Approximate values from a learned model for materials that may not exist.

ML-r2SCAN shifted to the HSE06 gap predicts that Gd2MgBe2Si2O10 (P21/c) has an onset of direct absorption at 10 per μm of 7.52 eV.

ML-r2SCAN+rVV10 shifted to the HSE06 gap gives K2InI6 (P-1) an onset of direct absorption at 10 per μm of 2.34 eV.

ML-r2SCAN+U shifted to the HSE06 gap gives tetragonal actinium rhodium oxide AcRhO₄ (#88) an onset of direct absorption at 10 per μm of 1.93 eV.

ML-r2SCAN+rVV10 shifted to the HSE06 gap predicts that orthorhombic silver copper vanadium telluride Ag₂CuVTe₄ (#70) has an onset of direct absorption at 10 per μm of 1.51 eV.

ML-r2SCAN shifted to the HSE06 gap gives tetragonal strontium yttrium fluoride SrY₂F₈ (#123) an onset of direct absorption at 10 per μm of 10.10 eV.

ML-r2SCAN+rVV10 shifted to the HSE06 gap predicts that monoclinic C₇H₄F₂O₂ (#14) has an onset of direct absorption at 10 per μm of 4.11 eV.

ML-r2SCAN+rVV10 shifted to the HSE06 gap gives triclinic C₆H₁₅BrN₂S (#2) an onset of direct absorption at 10 per μm of 4.99 eV.

ML-r2SCAN+rVV10 shifted to the HSE06 gap predicts that orthorhombic strontium aluminum phosphide Sr₃AlP₃ (#64) has an onset of direct absorption at 10 per μm of 2.66 eV.

ML-r2SCAN+rVV10 shifted to the HSE06 gap predicts that tetragonal K₂TeI₆ (#128) has an onset of direct absorption at 10 per μm of 2.42 eV.

ML-r2SCAN shifted to the HSE06 gap gives orthorhombic RbNa₅TiSn₃Au (#19) an onset of direct absorption at 10 per μm of 1.16 eV.

ML-r2SCAN+U shifted to the HSE06 gap gives monoclinic Ce(OH)₂Br (#11) an onset of direct absorption at 10 per μm of 6.77 eV.

ML-r2SCAN+U shifted to the HSE06 gap gives CoMnV(PO4)2F2 (P1) an onset of direct absorption at 10 per μm of 2.43 eV.